About these data: all values are estimated by a machine-learned model of the named method and are neither calculated nor measured. Some random noise has been added.

Note that the ML-estimated r2SCAN segregation energy (final minus initial energy as the dopant leaves the semiconductor interior for the best interface site) for a single Al atom replacing Si at the Si(110) face beneath a layer of Hf$_{2}$Au (remark: an idealized interface) is -1.48 eV.
Based on ML-estimated r2SCAN+rVV10, the film-substrate work of separation (including relaxation, with the impurity remaining on the surface where it is more stable) for NiGe(210) covered first with Mg at 6.0 atoms per nm² and then with Ni(111) (remark: this method has passed no lab check, and failed one on pairs that react) is estimated at 2.91 J m-2.
The ML-estimated r2SCAN result for the segregation energy (minimum dopant energy over interface sites minus its energy within the semiconductor) of interstitial Pt at the interface of Si(001) with an overlayer of a-ScTaO$_{4}$ (remark: an idealized interface; a learned potential made the glass) is about -0.49 eV.
The segregation energy (dopant energy at the best interface site minus that inside the semiconductor) that ML-estimated r2SCAN assigns to the Pt$_{2}$Sn$_{3}$ (relaxed from COD 1522860)/Si(001) interface with the Hf_i defect (remark: an idealized interface) is -2.3 eV.
The predicted segregation energy per atom (most stable interface position minus a position inside the semiconductor) for an extra Cu atom between lattice sites at the buried interface of Rh$_{2}$Si-covered Si(111) (remark: an idealized interface), using ML-estimated r2SCAN, is -1.40 eV.
ML-estimated HSE06 | platinum at an interstitial site neighboring gold at an interstitial site (Pt$_\text{i}$–Au$_\text{i}$) in 4H-carborundum (P6$_{3}$mc) | binding energy of the complex for neutral pair from neutral constituents (> 0 is attractive) | 3.22 eV
Estimated pair binding energy for neutral defects (positive = bound) for the Pt_{i}–V_{O} center in antiferrodistortive strontium titanate (ML-estimated HSE06): about 2.4 eV.
With the ML-estimated r2SCAN functional, the segregation energy (final minus initial energy as the dopant leaves the semiconductor interior for the best interface site) for interstitial Sc at the junction of V$_{3}$Si (A15) and Si(110) (remark: an idealized interface) works out to -2.3 eV.
